Surrogate-model predictions

compound & symmetry & case & method & remark & result \\
\hline
monoclinic ZrO2 & - & Ta_Zr substitution next to a nitrogen interstitial & surrogate HSE06 & - & binding energy with pair and constituents neutral 2.41 eV \\
monoclinic HfO2 & - & complex of a chromium atom at an interstitial site and a fluorine interstitial & surrogate HSE06 & - & neutral binding energy 3.06 eV \\
4H-SiC & - & interstitial Li next to interstitial N & surrogate HSE06 & shallow levels aren't counted & depth of the +2/+1 level below the CBM 2.8 eV \\
GaN & P63mc & W in interstitial configuration carrying total charge +1, wurtzite & surrogate r2SCAN & - & migration barrier 1.13 eV \\